Output of a DFT surrogate for known or invented materials (not simulated directly).

[ML-r2SCAN+rVV10] Ge2P2Se5 (space group P-3m1): hole mass (in the ab plane) = 0.305 m_e
[ML-r2SCAN+rVV10] SbAsO3 (space group P-1): longitudinal sound speed = 2.96 km/s